Estimated by a model fitted to DFT

{"compound": "rutile TiO2", "system": "Ti-vacancy-assisted migration of Ti-site Ta, triply negative", "method": "ML-estimated r2SCAN", "migration barrier [eV]": 2.55}
{"compound": "Si", "space_group": "Fd-3m", "system": "Ge migration by the interstitial mechanism, diamond-cubic, charge +1", "method": "ML-estimated r2SCAN", "migration barrier [eV]": 0.98}
{"compound": "3C-SiC", "system": "Ti interstitial migration, net charge 0", "method": "ML-r2SCAN", "migration barrier [eV]": 2.07}
{"compound": "zinc-blende ZnTe", "system": "Te-vacancy-assisted migration of Te-site C, net charge 0", "method": "ML-predicted r2SCAN", "migration barrier [eV]": 1.82}